These calculated values have been blurred a little, so none is exact

Within approximate hybrid DFT (HSE06), H_i-C_Al in sapphire (Al2O3) (remark: C_Al–H_i(+2) may not be converged) is found to have a (2+/0) transition level below the conduction band of 4.6 eV.
Within approximate hybrid DFT (HSE06), V_O-Na_Sn in alpha-SnO [P4/nmm, #129] (remark: at or just beyond a band edge in HSE06) is found to have a (+/-) transition level below the conduction band of -0.35 eV.